Estimates from a network trained on simulations for real and hypothetical materials.

Task: estimate the ML-HSE06 result for Al on Ta's site in AlTaO4 (C2/c) (remark: further charges may be stable).
Answer: (0/1-) thermodynamic transition level above the valence band edge 1.28 eV

Task: estimate the ML-HSE06 result for a C(i) center in lithium gold carbide (LiAuC2) (No. 187) (remark: further charges may be stable).
Answer: (0/1-) thermodynamic transition level above the valence band edge 1.86 eV

Task: estimate the ML-r²SCAN with HSE06 band edges result for a Sc(Al) center in scandium gallium aluminum telluride (Sc2GaAlTe6) (No. 31) (remark: further charges may be stable).
Answer: (0/1-) thermodynamic transition level above the valence band edge 1.48 eV

Q: What does ML-HSE06 give for an I(Se) center in CsAs2Se3 (No. 62) (remark: further charges may be stable)?
A: The (0/1-) thermodynamic transition level above the valence band edge is 1.43 eV.

Task: estimate the ML-HSE06 result for a N(O) center in copper rhodium oxide (CuRhO2) (No. 166) (remark: further charges may be stable).
Answer: (0/1-) thermodynamic transition level above the valence band edge 0.84 eV

Q: What does ML-r²SCAN with HSE06 band edges give for a H(i) center in calcium palladium oxide (Ca6Pd5O15) (No. 5) (remark: further charges may be stable)?
A: The (0/1-) thermodynamic transition level above the valence band edge is 1.99 eV.

Q: What does ML-HSE06 give for a Ga(Ge) center in CuGeAsS (No. 160) (remark: further charges may be stable)?
A: The (0/1-) thermodynamic transition level above the valence band edge is 0.04 eV.

Task: estimate the ML-r²SCAN with HSE06 band edges result for La on In's site in La3InO6 (R3) (remark: further charges may be stable).
Answer: (0/1-) thermodynamic transition level above the valence band edge 4.55 eV